formula	space group	case	functional	remark	result
Pd4GaNb3	Pmmm	Nb_Ga–Ga_Nb double antisite, charge: 0	ML-r2SCAN	-	energy to exchange two nearby atoms 0.51 eV
La2ZrMoO8(112)	Cmmm	from the bulk band edges	ML-HSE06	-	ionization energy 6.95 eV
PuBi2	Cmcm	-	ML-r2SCAN	-	bulk modulus 51.5 GPa
cubic neodymium hexaboride (111) on top of tetragonal bismuth oxyselenide (103)	-	-	ML-r²SCAN+rVV10 with HSE06 band edges	this method failed a lab check; 4f levels left out	electron barrier -0.59 eV
HfRh in contact with zinc sulfide (110)	-	-	ML-r2SCAN	-	interface energy 0.09 J/m²
Sr2Po2Ge3Te3	C2/c	-	ML-r²SCAN+rVV10	-	bulk modulus 29.4 GPa
non-crystalline yttrium hafnium germanium oxide (Hf/(Y+Hf+Ge) = 0.13, Ge/(Y+Hf+Ge) = 0.12)	-	-	ML-r²SCAN+rVV10	a learned potential made the glass	density 5.70 g/cm³
SrLaPt2	P4/mmm	-	ML-r2SCAN	-	plasma frequency 5.04 eV